Estimated by a model fitted to DFT

Co$_2$FeAl(110) on Au(100) by ML-estimated r2SCAN+rVV10 → ideal work of separation 3.4 J/m²
Ir(111) in contact with V-terminated SrVO$_3$(001) by ML-estimated r2SCAN+rVV10 (remark: this method has passed no lab check, and failed one on pairs that react) → ideal work of separation 1.8 J/m²
Ni(111) on BiInO$_3$(010) by ML-estimated r2SCAN+rVV10 (remark: this method failed a lab check: work of separation) → ideal work of separation 1.8 J/m²
SnTe(110) on BaBiO$_3$(010) by ML-estimated r2SCAN+rVV10 → ideal work of separation 0.9 J/m²
Ca(111) in contact with Al-terminated Ti$_2$AlN(0001) by ML-estimated r2SCAN+rVV10 (remark: this method has passed no lab check, and failed one on pairs that react) → ideal work of separation 1.7 J/m²
TaO$_2$(110) on bcc W(110) by ML-estimated r2SCAN+rVV10 → ideal work of separation 2.9 J/m²
LaZn$_5$(11$\bar{2}$1) on TiRe(100) by ML-estimated r2SCAN+rVV10 → ideal work of separation 3.8 J/m²
RuAl$_2$(001) on Sc$_2$Se$_3$(001) by ML-estimated r2SCAN+rVV10 → ideal work of separation 1.1 J/m²
Ti$_5$Si$_4$(100) on SrGd$_2$O$_4$(100) by ML-estimated r2SCAN+rVV10 (remark: this method failed a lab check: work of separation) → ideal work of separation 2 J/m²
Pd(001) in contact with IrO$_2$(100) by ML-estimated r2SCAN+rVV10 (remark: this method has passed no lab check, and failed one on pairs that react) → ideal work of separation 2.5 J/m²
B$_6$P(10$\bar{1}$1) on MnO$_2$(100) by ML-estimated r2SCAN+rVV10 → ideal work of separation 3.3 J/m²
CdSnAs$_2$(110) on Cu$_2$HgSiTe$_4$(110) by ML-estimated r2SCAN+rVV10 → ideal work of separation 0.8 J/m²
ScB$_{12}$(111) on MgSe(100) by ML-estimated r2SCAN+rVV10 (remark: this method failed a lab check: work of separation) → ideal work of separation 0.9 J/m²
F-43m CdTe(110) on Cmc21 Ag2GeS3(100) by ML-estimated r2SCAN+rVV10 → ideal work of separation 0.3 J/m²
TiN(100) on CaAg(111) by ML-estimated r2SCAN+rVV10 → ideal work of separation 1.1 J/m²
LuMg(110) on GaGeTe(0001) by ML-estimated r2SCAN+rVV10 (remark: this method failed a lab check: work of separation) → ideal work of separation 1 J/m²